Estimated by a model fitted to DFT

I-4 ZnIn2Te4(100) on Fm-3m PbS(100) by estimated r2SCAN+rVV10 => work of separation per unit area 0.2 J/m2
orthorhombic CaZrO₃(010) with a cubic NbIr₃(110) overlayer by estimated r2SCAN+rVV10 (remark: this method failed a lab check: work of separation) => work of separation per unit area 2.4 J/m2
hexagonal AlN(112̄0) with a rhombohedral MgPdF₆(011̄2) overlayer by estimated r2SCAN+rVV10 => work of separation per unit area 2.2 J/m2
hexagonal Li₃P(0001) with a cubic Xe(111) overlayer by estimated r2SCAN+rVV10 => work of separation per unit area 0.2 J/m2
cubic SrSe(100) with a hexagonal NiSb(101̄1) overlayer by estimated r2SCAN+rVV10 (remark: this method failed a lab check: work of separation) => work of separation per unit area 0.9 J/m2
Tl(0001) on NiSi(011) (MnP structure) by estimated r2SCAN+rVV10 (remark: this method has passed no lab check, and failed one on pairs that react) => interface separation energy 1.4 J/m2
cubic ZnGa₂O₄(110) with a tetragonal InGaAs₂(112) [zincblende (110)] overlayer by estimated r2SCAN+rVV10 => work of separation per unit area 1.2 J/m2
hexagonal WC(112̄0) with a cubic TiRe(100) overlayer by estimated r2SCAN+rVV10 => work of separation per unit area 5.7 J/m2
Fm-3m ZrN(100) on P-3m1 Ta2C(10-10) by estimated r2SCAN+rVV10 => work of separation per unit area 3.7 J/m2
P42/nmc ZrO2(001) on P4/nmm Bi2OS2(001) by estimated r2SCAN+rVV10 => work of separation per unit area 0.4 J/m2
Cmcm HfGe2(021) on I4/mcm SrS2(112) by estimated r2SCAN+rVV10 (remark: this method failed a lab check: work of separation) => work of separation per unit area 1 J/m2
cubic Pd₁₆S₇(110) with a cubic Au(110) overlayer by estimated r2SCAN+rVV10 => work of separation per unit area 2.5 J/m2
cubic ScB₁₂(110) with a cubic MgPd(110) overlayer by estimated r2SCAN+rVV10 => work of separation per unit area 3.1 J/m2
cubic Ni(111) with a hexagonal TiB₂(0001) overlayer by estimated r2SCAN+rVV10 => work of separation per unit area 5.8 J/m2
Fd-3m NdMg2(111) on Pm-3m TbHg(111) by estimated r2SCAN+rVV10 => work of separation per unit area 2.2 J/m2
P63/mmc V2AlC(0001) on C2/m Hf2Te(001) by estimated r2SCAN+rVV10 => work of separation per unit area 2.7 J/m2
tetragonal Nb₅Si₃(100) with a cubic LuRh₂(100) overlayer by estimated r2SCAN+rVV10 => work of separation per unit area 4.3 J/m2
CuZn(110)–α-MoB-type WB(112) interface by estimated r2SCAN+rVV10 (remark: this method has passed no lab check, and failed one on pairs that react) => interface separation energy 3.2 J/m2
cubic Nb₃Pt(100) with a hexagonal AlTi₄N₃(0001) overlayer by estimated r2SCAN+rVV10 => work of separation per unit area 5 J/m2
cubic PbF₂(110) with a cubic RuSi(110) overlayer by estimated r2SCAN+rVV10 => work of separation per unit area 0.8 J/m2
tetragonal NbGa₃(001) with a tetragonal HfH₂(101) overlayer by estimated r2SCAN+rVV10 => work of separation per unit area 2.6 J/m2
Fd-3m ZnGa2O4(100) on I-4 ZnIn2Se4(100) by estimated r2SCAN+rVV10 => work of separation per unit area 0.9 J/m2
tetragonal Ta₃B₂(110) with a TiSi₂(010) (Fddd) overlayer by estimated r2SCAN+rVV10 => work of separation per unit area 4.1 J/m2
tetragonal Ba₂ZrO₄(001) with a cubic ScAl₃(110) overlayer by estimated r2SCAN+rVV10 (remark: this method failed a lab check: work of separation) => work of separation per unit area 1 J/m2